* a-Fe17Se83 (at.%): ML-r2SCAN+rVV10 (remark: a learned potential made the glass) density (d) 4.42 g/cm^3
* a-SrO–Bi2O3 (76.5 mol% SrO, 23.5 mol% Bi2O3): ML-r2SCAN+rVV10 (remark: a learned potential made the glass) density (d) 6.02 g/cm^3